Learned estimates of DFT results for known or invented materials

We ran ML-r²SCAN+rVV10 on R-3m KPrO2 (0001) on F-43m CdSe (110) (remark: this method failed a lab check) and found that its work of separation is 0.25 J/m². When MgB2C2 (Ibam, #72) is calculated with ML-r²SCAN, the electronic permittivity by r2SCAN is 8.5. When amorphous lanthanum zirconium hafnium oxide (La0.34Zr0.33Hf0.33O1.83) is calculated with ML-r²SCAN (remark: a learned potential made the glass), the static dielectric constant is 22.8. We ran ML-r²SCAN+rVV10 on the (001) surface of LiIn4Cu3Ge2Se12 (P1, #1) and found that its surface energy is 0.52 J/m².